Estimates, from a fitted model

Columns: ML-estimated band-gap energy [electronvolts]; ML-estimated coefficient of thermal conductivity [W/(m K)]
Ca1.57Ni0.43RuO4, 0.57, 2.6
Mg0.7Mn0.3FeTi4O10, 1.7, 2.8
In2Na2SiTe6, 1.8, 0.67
S4Sr3 (I-43d, cubic), 2.6, 1.6
PbS0.24Se0.76, 0.25, 1.4
PbSb0.95Bi0.05O2I, 2.4, 0.69
Ag3Sn0.96Ge0.04P7, 1.0, 1.4
AlKSe2, 3.5, 1.6
Cd0.8Mg0.2Se, 2.2, 2.9
GeSe0.05S0.95, 1.6, 1.7
Ce2F2O17W7, 1.4, 3.7
Na3NdP2S8, 3.0, 0.9
Mn8IS8, 2.8, 2.3
CdSi0.5Ge0.5P2, 2.1, 8
Co2HgBr4, 2.6, 1.0
Pb0.63Sr0.37Se, 1.3, 1.0
Sb2S0.03Te2.97, 0.27, 1.2
CaLu4Se13Sn2Sr2, 1.6, 0.8
CuC0.6NCl3O1.4, 2.5, 1.3
BH8Na3O22Ta6, 4.3, 1.4
FeGe3Na2Se8 (P21, monoclinic), 1.9, 0.9
As0.2P0.8, 0.28, 11
BaCuScTe3, 1.0, 1.0
CaPrMn2O5, 1.4, 3.0